Learned estimates of DFT results (not simulated directly)

ML-r²SCAN with HSE06's shift predicts that amorphous W58Si42 oxide (remark: a learned potential made the glass; this method failed a lab check) has a predicted optical gap E_opt from Tauc extrapolation of 4.22 eV. ML-r²SCAN with HSE06's shift predicts that amorphous Bi₂O₃-ZrO₂ (molar ratio 39.9:60.1) (remark: a learned potential made the glass; this method failed a lab check) has a predicted optical gap E_opt from Tauc extrapolation of 3.47 eV. ML-r²SCAN with HSE06's shift predicts that amorphous In3Se97 (remark: a learned potential made the glass; this method failed a lab check) has a predicted optical gap E_opt from Tauc extrapolation of 1.41 eV. ML-r²SCAN with HSE06's shift gives amorphous Te56Si44 oxide (remark: a learned potential made the glass; this method failed a lab check) a predicted optical gap E_opt from Tauc extrapolation of 3.74 eV.